To the reader: each result here is what a machine-learned model estimates the named functional would give, not a calculation or measurement. Some random noise has been added.

ML-predicted HSE06 predicts the pair binding energy for Zn at an interstitial site and Cl on a host lattice site on neighbouring sites in Si (Fd-3m) (remark: all defects neutral) to be 2.65 eV.
Using ML-predicted HSE06, we find that the defect-pair binding energy for Co substituting for Si paired with an extra Pt atom between lattice sites at nearest-neighbour distance in SiGe, ordered as zinc blende (the real alloy is random) (remark: all defects neutral) is 1.92 eV.
Applied to silicon containing La on a host lattice site and Nb at an interstitial site as nearest neighbours, ML-predicted HSE06 gives the binding energy (cost of moving the two defects far apart, all species neutral) as about 2.8 eV.
In the case of S at an interstitial site and Zr at a site normally held by Si side by side in SiGe, ordered as zinc blende (the real alloy is random), the binding energy (cost of moving the two defects far apart, all species neutral) from ML-predicted HSE06 is about 1.56 eV.
The ML-predicted HSE06 data give the pairwise binding energy for substitutional Ti on the Si site directly beside Li at an interstitial site in Si (Fd-3m) (remark: all defects neutral) as 0.6 eV.
For reference, the ML-predicted HSE06 vacancy-dopant cluster binding energy (amount by which the neutral cluster lies below all its isolated neutral parts) for a vacancy decorated with three S and one Mg on adjacent substitutional sites in silicon is about 9.6 eV.
Entry for the nearest-neighbour pair of Ta on the Ge sublattice and an extra Cu atom between lattice sites in SiGe, ordered as zinc blende (the real alloy is random): ML-predicted HSE06 defect binding energy (pair and separate parts all uncharged, positive means bound) = 1.0 eV.
According to ML-predicted HSE06, the sequential binding energy (energy with which the preformed neutral cluster holds one further neutral interstitial) for interstitial Ta trapped by the S2V cluster in germanium equals about 2.9 eV.
With ML-predicted HSE06, the binding energy of the added interstitial for an interstitial O atom attached to the dopant-decorated vacancy Sn4V in germanium (remark: all defects neutral) is about 1.39 eV.
Q: What is the ML-predicted HSE06 pairwise binding energy for germanium containing the Nb-on-Ge substitution and a monovacancy as nearest neighbours (remark: all defects neutral)? A: 2.0 eV.
For the incremental binding energy (separate cluster and interstitial minus the combined complex, all neutral) for germanium containing an interstitial Cr atom attached to the ZnV cluster, the ML-predicted HSE06 value is 2.68 eV.
Method: ML-predicted HSE06; property: capture energy (drop in energy on adding one neutral interstitial to the neutral cluster); structure: a single Al2V defect in silicon with an interstitial Na atom attached; value: 1.6 eV.
ML-predicted HSE06 predicts the neutral binding energy (referenced to the two isolated neutral defects, positive if pairing is favoured) for the Re_Si substitutional defect immediately neighbouring one Co atom in an interstitial position in Si to be 1.88 eV.
The ML-predicted HSE06 interstitial-to-cluster binding energy for a single SV defect in silicon with the Zr interstitial attached (remark: all defects neutral) is 2.74 eV.
